SrTiSnAl in R3m, #160 was studied in ML-DFT (r2SCAN), where its B_0 equals 53 GPa.

Within ML-DFT (r2SCAN), Ti3SiSnC6 in Cmmm is found to have a B_0 of 199 GPa.

Within ML-DFT (r2SCAN), TiV2SnPd8 in C2/m is found to have a B_0 of 168 GPa.

Na₂SrGeSb₂(TaO₄)₆ in C2/c, #15 was studied in ML-DFT (r2SCAN), where its B_0 equals 153 GPa.

Sr₁₄Ag₃Ge₁₂ in R3, #146 was studied in ML-r2SCAN+rVV10, where its B_0 equals 42.3 GPa.

La₃Al₂Si₃ in Cmcm, #63 was studied in ML-DFT (r2SCAN), where its B_0 equals 71 GPa.

CuPdAsO₆ in P3̄1c, #163 was studied in ML-DFT (r2SCAN), where its B_0 equals 172 GPa.

Within ML-DFT (r2SCAN), Y₅Sc₅Cu₄Si₂₈Ir₄ in P3m1, #156 is found to have a B_0 of 122 GPa.

Hf₂Co₂Ir₂RhPt in P4̄m2, #115 was studied in ML-DFT (r2SCAN), where its B_0 equals 227 GPa.

La₂BeTe₄ in C2/m, #12 was studied in ML-r2SCAN+rVV10, where its B_0 equals 34.6 GPa.

Zr5SiO8 in C2/m was studied in ML-r2SCAN+U, where its B_0 equals 169 GPa.

Within ML-DFT (r2SCAN), Sr(PF₆)F in P1̄, #2 is found to have a B_0 of 35.3 GPa.